Values estimated by a neural network for possibly hypothetical materials

| Crystal | Space group | Case | Functional | Remark | Result |
|---|---|---|---|---|---|
| Co₀.₅₅W₀.₄₅ metallic glass | - | - | ML-r²SCAN | a learned potential made the glass | density 14.76 g/cm³ |
| Sr₂Fe₃O₃Se₂ | Cmm2, No. 35 | v_Fe defect, at the allowed chemical potentials that minimize its formation energy | ML-r²SCAN with HSE06 band edges | further charges may be stable | formation energy with Fermi level in mid gap 0.40 eV |
| K2Sr2NpO6 | C2/m | - | ML-r²SCAN | - | mean electron mass 22.9 m_e |
| Ta₃W₂Mo | P4/mmm, No. 123 | - | ML-r²SCAN | - | phonon-limited resistivity at 300 K 7.4 μΩ cm |
| Sn(OH)Br | C2/m, No. 12 | - | ML-HSE | - | estimated band gap 2.83 eV |
| Mn3Si2Ge4O18 | P1 | - | ML-HSEsol | - | estimated band gap 3.10 eV |
| TlUF₅ | P2₁/c, No. 14 | (110) slab, from the bulk band edges | ML-HSE | - | ionization energy 6.63 eV |
| ordered BeTe₀.₂₅Se₀.₇₅ | R3m, No. 160 | - | ML-r²SCAN | - | mean lattice thermal conductivity with one isotope of each element at 300 K by the Boltzmann equation in r2SCAN 70 W/(m K) |
| a-Si₀.₄₉Ta₀.₂₈La₀.₂₃O₂.₀₂₅ | - | - | ML-r²SCAN | a learned potential made the glass | formation energy -3.12 eV/atom |
| β-In₀.₅Ga₁.₅O₃/β-Al₀.₅In₀.₂₅Ga₁.₂₅O₃ heterojunction (substrate: β-Ga₂O₃(001)) | - | - | an ML model of a dielectric-dependent hybrid with spin–orbit coupling | this method failed a lab check | electron barrier from the first layer into the second 0.53 eV |
| ZnO/In₀.₁₈₇₅Al₀.₂₅Ga₀.₅₆₂₅N heterojunction (substrate: ZnO(0001)) | - | - | ML-HSE06 with spin–orbit coupling | this method failed a lab check | hole barrier from the first layer into the second 0.06 eV |
| CaAg₂SiS₄ | I222, No. 23 | - | ML-HSE | - | estimated band gap 1.36 eV |